# Estimates from a network trained on simulations (not calculations)

ScNbCoAl3 [P63mc, no. 186] was studied in ML-r2SCAN, where its interband ε2 (0.75 eV) equals 47.